ZnMoRh in Fm3̄m, cubic by ML-PBEsol -> modulus of elasticity in shear 79 GPa